Predictions of a model fitted to DFT:

At the ML-r²SCAN+rVV10 level, amorphous Si66H24C10 at 2.199 g/cm³ (remark: a learned potential made the glass; the potential biases the coordination) shows an average CN of 4.0.

At the ML-r²SCAN+rVV10 level, melt-quenched amorphous Al15As21Te64 (at.%) (remark: a learned potential made the glass) shows an average CN of 2.7.

At the ML-r²SCAN level, a-Co58Zr25Fe13Si4 (at.%) (remark: a learned potential made the glass) shows an average CN of 12.3.

At the ML-r²SCAN level, a-Fe38Co38B24 (at.%) (remark: a learned potential made the glass) shows an average CN of 12.2.

At the ML-r²SCAN+rVV10 level, melt-quenched amorphous Si42H28N21C9 (1.993 g/cc) (remark: a learned potential made the glass; the potential biases the coordination) shows an average CN of 3.6.

According to ML-r²SCAN+rVV10, amorphous P19Se26Te42S13 (remark: a learned potential made the glass) has an average CN of 2.3.

At the ML-r²SCAN level, a-Fe76Co6Si4P14 (at.%) (remark: a learned potential made the glass) shows an average CN of 12.4.

At the ML-r²SCAN level, a-Co47Ni26Si7P20 (at.%) (remark: a learned potential made the glass) shows an average CN of 11.7.